Crystal  Space group  System  Method  Surface energy σ [J m-2]
Ba3MnSe5  P63/mcm, #193  (10-11) slab  ML-DFT-r2SCAN  0.5
CuMg15S16  I4/mmm, #139  (112) slab  ML-DFT-r2SCAN  0.7
As2FeNb2Ru  Pm, #6  (10-1) slab  ML-DFT-r2SCAN  2.2
LaScTi2O7  P21/c  (10-2) surface  ML-r2SCAN+U  1.1
Ge2O5W  C2, #5  (001) slab  ML-DFT-r2SCAN  0.1
Mo2Na2O10U  P212121, #19  (101) slab  ML-DFT-r2SCAN  0.4
O21Sb7Sr6  R-3, #148  (40-41) slab  ML-DFT-r2SCAN  0.7
TaTi  Cmmm, #65  (110) slab  ML-DFT-r2SCAN  2.4
Co2NbW  P21/m, #11  (001) slab  ML-DFT-r2SCAN  2.6
Ga2SnTa5  I4/mcm, #140  (110) slab  ML-DFT-r2SCAN  2.2
IrRu  Pmma, #51  (100) slab  ML-DFT-r2SCAN  2.7
Al4BaTe7  Pmn21, #31  (010) slab  ML-r2SCAN+rVV10  0.4
ZrAgSb2As  P-1  (111) surface  ML-r2SCAN+rVV10  0.8
F5TeTl  Pnma, #62  (101) slab  ML-r2SCAN+rVV10  0.3
AuBa2P3  P21/c, #14  (011) slab  ML-DFT-r2SCAN  0.6
Be3MoN4Zn  R3m, #160  (10-14) slab  ML-DFT-r2SCAN  2.0